Machine-learning estimates, not calculations

ML-r2SCAN+rVV10 predicts that monoclinic Nb6C5 (021) on a hexagonal tungsten carbide (10-11) substrate has an ideal work of separation (W_sep) of 3.6 J m⁻².

ML-r2SCAN+rVV10 predicts that R-3m Bi(0001) on P63/mmc Pm(0001) has an ideal work of separation (W_sep) of 1.8 J m⁻².